These calculated values have been blurred a little, so none is exact

OZn, Fᵢ diffusion, q = -1; approximate r²SCAN; migration barrier (within the (0 0 1) plane): 0.23 eV
InP, Si_In–Cd_In pair; approximate HSE06; binding energy (positive if they attract) (Fermi level at mid-gap): 0.06 eV
AlN, Si_Al–Mg_Al pair; approximate HSE06; binding energy (positive if they attract) (Mg_Al(0) + Si_Al(+1) → Mg_Al–Si_Al(+1)): 0.22 eV
monoclinic HfO₂, Sn_Hf–C_O pair; approximate HSE06; binding energy (positive if they attract) (C_O(-2) + Sn_Hf(0) → C_O–Sn_Hf(-2)): 0.91 eV
beta-N₄Si₃, Si_N–P_Si pair; approximate HSE06 (remark: some electrons of P_Si–Si_N(-4) may be the host's own; P_Si–Si_N(-4) may not be converged; P_Si–Si_N can rearrange into a lower defect; the host may rearrange around P_Si–Si_N(-4); some electrons of P_Si(-3) may be the host's own); binding energy (positive if they attract) (Fermi level at the conduction band's bottom): 2.57 eV
rhombohedral AlLaO₃ (space group R-3c), V_Al–Mg_Al pair; approximate HSE06 (remark: the host may rearrange around Mg_Al–v_Al(0)); transition level above valence band (0/-2): 1.21 eV
monoclinic ZrO2 (space group P21/c), Mg on Zr's site next to a vacancy of O; approximate HSE06; binding energy (positive if they attract) (Mg_Zr(-2) + v_O(+1) → Mg_Zr–v_O(-1)): 1.07 eV
alpha-Al₂O₃, Hf_Al–Hf_Al pair; approximate HSE06; binding energy (positive if they attract) (between neutral defects): 1.44 eV
GaInO₄Zn (space group P2/m), Hᵢ–V_In pair, alloy with ordered site occupancy; approximate HSE06 (remark: v_In–H_i(+2) can rearrange into a lower defect; the host may rearrange around v_In–H_i(+2); the host may rearrange around v_In–H_i(+1)); transition level above valence band (+2/+1): -0.14 eV
ZnSe (space group F-43m), K migration by the interstitial mechanism, zinc-blende, charge +1; approximate r²SCAN; migration barrier (in all three dimensions): 0.59 eV
HfZrO4 (space group Pc), Mg on Hf's site next to Y on Hf's site, an ordered alloy; approximate HSE06 (remark: Mg_Hf–Y_Hf can rearrange into a lower defect; the host may rearrange around Mg_Hf(0)); binding energy (positive if they attract) (Mg_Hf(0) + Y_Hf(-1) → Mg_Hf–Y_Hf(-1)): 1.22 eV
CdTe, diffusion of cadmium-site sodium via cadmium vacancies, q = -3; approximate r²SCAN (remark: The guest and the vacancy have formal charges of one sign, so they may repel, and be kept together only by the definition; In r2SCAN a form with the empty site further from the guest, or the host further rearranged, lies up to 0.2 eV below the lowest compact form); migration barrier (in all three dimensions): 0.64 eV